Output of a DFT surrogate for possibly hypothetical materials.

We ran ML-DFT (r2SCAN) on a-Fe61Ni27B12 (remark: a learned potential made the glass; the modulus is about 15% above a fully relaxed glass's) and found that its Young's modulus is 147 GPa.
We ran ML-r2SCAN+rVV10 on melt-quenched amorphous HfO2-La2O3-ZrO2 (28.9 mol% ZrO2 and 15.6 mol% La2O3, balance HfO2) (remark: a learned potential made the glass) and found that its Young's modulus is 121 GPa.
When melt-quenched amorphous C87B9N4 (ρ = 3.338 g/cm³) is calculated with ML-r2SCAN+rVV10 (remark: a learned potential made the glass), the Young's modulus is 723 GPa.
When melt-quenched amorphous In2O3-SnO2-SiO2 (32.5 mol% In2O3 and 31.8 mol% SiO2, balance SnO2) is calculated with ML-r2SCAN+rVV10 (remark: a learned potential made the glass), the Young's modulus is 100 GPa.
When melt-quenched amorphous Al2O3-SiO2-La2O3-HfO2 (32.1 mol% SiO2, 15.3 mol% HfO2 and 9.9 mol% La2O3, balance Al2O3) is calculated with ML-r2SCAN+rVV10 (remark: a learned potential made the glass), the Young's modulus is 112 GPa.
We ran ML-DFT (r2SCAN) on a-Cu70B16Hf14 (remark: a learned potential made the glass; the modulus is about 15% above a fully relaxed glass's) and found that its Young's modulus is 109 GPa.
When melt-quenched amorphous ZrO2-HfO2-Ta2O5 (35.8 mol% HfO2 and 15.6 mol% Ta2O5, balance ZrO2) is calculated with ML-r2SCAN+rVV10 (remark: a learned potential made the glass), the Young's modulus is 128 GPa.
We ran ML-DFT (r2SCAN) on a-Fe74Zr14Co12 (remark: a learned potential made the glass; the modulus is about 15% above a fully relaxed glass's) and found that its Young's modulus is 132 GPa.